Estimated by a model fitted to DFT

InGaAs2 (P-4m2), +4 state of Si_int, ordered zinc-blende | ML-predicted r2SCAN | activation energy for migration 1.39 eV